Calculated results with some random noise added

Formula, Space group, Case, Functional, Binding energy for neutral defects (positive means attraction) [eV]
HfO2, Pca21, Si on Hf's site next to Ti on Hf's site, approximate HSE06 hybrid DFT, 0.26